Q: What does ML-r²SCAN+rVV10 give for orthorhombic RhCuS2 [Pnma, No. 62]?
A: The ΔE_f with SOC is -0.46 eV atom⁻¹.